Machine-learning estimates, not calculations

[ML-estimated r²SCAN+rVV10] Y (0001) on top of MgF₂ (100) (remark: this method failed a lab check: a work of adhesion's change between two substrates): work of separation = 0.79 J/m²
[ML-estimated r²SCAN+rVV10] Pt₃Si (11-1) [C2/m]/MoO₂ (101) [P4₂/mnm] junction: work of separation = 2.68 J/m²
[ML-estimated r²SCAN+rVV10] P-6m2 NbN(10-12) on P63/mmc Tl(0001): work of separation = 2.16 J/m²
[ML-estimated r²SCAN+rVV10] TaS₃ (10-2) [P2₁/m]/Pb (100) [Fm-3m] junction: work of separation = 0.35 J/m²
[ML-estimated r²SCAN+rVV10] PrMg (100) [Pm-3m]/W (100) [Im-3m] junction: work of separation = 3.24 J/m²
[ML-estimated r²SCAN+rVV10] ZrRh₃ (100) [Pm-3m]/Pt (100) [Fm-3m] junction: work of separation = 6.04 J/m²
[ML-estimated r²SCAN+rVV10] RbI (100) [Fm-3m]/SiO₂ (100) [P4₁2₁2] junction: work of separation = 1.07 J/m²
[ML-estimated r²SCAN+rVV10] NiSb₂ (010) [Pnnm]/K₃AuO (110) [Pm-3m] junction (remark: this method failed a lab check: work of separation): work of separation = 0.6 J/m²